Learned estimates of DFT results for real and hypothetical materials

Within ML-r2SCAN+rVV10 with HSE06 band edges, a trigonal MgO₂H₂(0001)/orthorhombic BaCu₄S₃(011) heterostructure is found to have a valence offset (film less substrate) of -2.1 eV. Within ML-r2SCAN+rVV10 with HSE06 band edges, a hexagonal Ba₄Ta₂O₉(0001)/cubic HfO₂(111) heterostructure is found to have a valence offset (film less substrate) of 3.6 eV. Within ML-r2SCAN+rVV10 with HSE06 band edges, a tetragonal TlInSe₂(110)/orthorhombic Ca₃SiO(110) heterostructure is found to have a valence offset (film less substrate) of -1.5 eV. Within ML-r2SCAN+rVV10 with HSE06 band edges, a cubic CdO(100)/cubic BaSnO₃(110) heterostructure is found to have a valence offset (film less substrate) of 0.7 eV. Within ML-r2SCAN+rVV10 with HSE06 band edges, P-3m1 Sm2O2Se(01-11) on P-4m2 InGaSb2(100) [zincblende (110)], fit 2 (remark: 4f levels left out) is found to have a valence offset (film less substrate) of -1.5 eV. P-6m2 InSe(0001) on I-42d CuInSe2(001) was studied in ML-r2SCAN+rVV10 with HSE06 band edges, where its valence offset (film less substrate) equals 0.1 eV. Within ML-r2SCAN+rVV10 with HSE06 band edges, a tetragonal SrCu₂O₂(100)/NaCoO₂(0001) (R-3m) heterostructure is found to have a valence offset (film less substrate) of 0.4 eV. a tetragonal SrMoO₄(001)/InSe(0001) (P6₃/mmc) heterostructure was studied in ML-r2SCAN+rVV10 with HSE06 band edges, where its valence offset (film less substrate) equals -2.5 eV. a tetragonal Cu₂HgSiTe₄(001)/hexagonal MoSe₂(0001) heterostructure was studied in ML-r2SCAN+rVV10 with HSE06 band edges, where its valence offset (film less substrate) equals 0.8 eV. a cubic CaS(100)/hexagonal CdS(10-10) heterostructure was studied in ML-r2SCAN+rVV10 with HSE06 band edges, where its valence offset (film less substrate) equals -0.1 eV. a tetragonal Ca₄P₂O(001)/cubic In₂O₃(100) heterostructure was studied in ML-r2SCAN+rVV10 with HSE06 band edges, where its valence offset (film less substrate) equals 2.8 eV. an orthorhombic SnS(100)/cubic Ge(100) heterostructure, coincidence cell 3 was studied in ML-r2SCAN+rVV10 with HSE06 band edges, where its valence offset (film less substrate) equals -0.8 eV. a trigonal Sm₂O₂S(0001)/tetragonal GdVO₄(100) heterostructure was studied in ML-r2SCAN+rVV10 with HSE06 band edges (remark: 4f levels left out), where its valence offset (film less substrate) equals 2.1 eV. an orthorhombic Sc₂Te₃(001)/monoclinic Y₂SiO₅(10-1) heterostructure was studied in ML-r2SCAN+rVV10 with HSE06 band edges, where its valence offset (film less substrate) equals 4.1 eV. a trigonal La₂O₃(0001)/tetragonal BaWO₄(101) heterostructure was studied in ML-r2SCAN+rVV10 with HSE06 band edges, where its valence offset (film less substrate) equals 1.5 eV. a monoclinic La₂Si₂O₇(011)/tetragonal Ca₂ZnN₂(001) heterostructure was studied in ML-r2SCAN+rVV10 with HSE06 band edges, where its valence offset (film less substrate) equals -3.5 eV.